| Formula | Symmetry | Method | High-frequency dielectric constant ε∞ (r2SCAN) |
|---|---|---|---|
| orthorhombic ordered FrMg5.5Cd1.5Ge3As6P3 | Imm2 | ML-r²SCAN | 8.9 |